Compound, Symmetry, Method, max. longitudinal piezo coefficient e [C/m²]
tetragonal Ag2LaInS4, "I-4, no. 82", ML-DFT-r2SCAN, 0.42
monoclinic MgAs3H4S3NO3, "Pm, no. 6", ML-r2SCAN and PBEsol+U, 0.25
cubic GdIn31As32, "P-43m, no. 215", ML-DFT-r2SCAN, 0.03
triclinic PbBi2Ta2O9, "P1, no. 1", ML-DFT-r2SCAN, 5.13
monoclinic Y7CdF23, "Pm, no. 6", ML-DFT-r2SCAN, 0.51
La4Au4O4Se3S, P4mm, ML-DFT-r2SCAN, 0.15
Al3In3As5O17, P1, ML-DFT-r2SCAN, 1.00
hexagonal La3CdInS7, "P6_3, no. 173", ML-DFT-r2SCAN, 1.44